Surrogate-model predictions

Compound & Functional & Remark & Interface separation energy [J/m2] \\
\hline
Li$_2$CeP$_2$ (0001)/Ca$_2$PI (0001) & ML-estimated r2SCAN+rVV10 & - & 0.2 \\
Ag (100)/HfH$_2$ (112) & ML-estimated r2SCAN+rVV10 & - & 1.9 \\
TiRu (111)/GaO$_2$H (100) & ML-estimated r2SCAN+rVV10 & this method failed a lab check: work of separation & 1.7 \\
VIr$_3$ (110)/NiMnSb (100) & ML-estimated r2SCAN+rVV10 & - & 4.5 \\